Calculated results with some random noise added

Within approximate r2SCAN, vacancy-mediated B_C (V_C partner) in TiC [Fm-3m] (rock-salt) is found to have a rate-limiting migration barrier (in all three dimensions) of 2.4 eV.
The Fe interstitial carrying total charge 0 in BN (zinc-blende, unpaired electrons: 2) was studied in approximate r2SCAN, where its migration energy (in all three dimensions) equals 1.05 eV.
The Ga_B-V_B pair in the -3 charge state in BAs (zinc-blende) was studied in approximate r2SCAN (remark: The r2SCAN search in 216 sites also met a path whose top is at only about 3.4 eV), where its migration energy (in all three dimensions) equals 3.87 eV.
Interstitial He in charge state 0 in zinc-blende GaP was studied in approximate r2SCAN, where its rate-limiting migration barrier (in all three dimensions) equals 1.1 eV.
Within approximate r2SCAN, Mn atom at an interstitial site carrying total charge +2 in Ge (diamond-cubic, unpaired electrons: 5) is found to have a rate-limiting migration barrier (in all three dimensions) of 0.43 eV.
Within approximate r2SCAN, diffusing Cl interstitials in charge state -1 in bulk 2H-WS2 (remark: r2SCAN's barrier changed by -0.32 eV from the smaller supercell to the larger, so it may not be converged in the cell's size) is found to have an activation energy for migration (within the (0 0 1) plane) of 1.5 eV.
Within approximate HSE06, the -1 state of interstitial N in anatase TiO2 is found to have an activation energy for migration (within the (0 0 1) plane) of 1.99 eV.
Diffusing Cl interstitials [-1] in La2O3 (hexagonal) was studied in approximate HSE06 (remark: In r2SCAN a form with the displaced host atom further from the guest, or the host further rearranged, lies up to 0.4 eV below the lowest compact form), where its migration energy (within the (0 0 1) plane) equals 0.86 eV.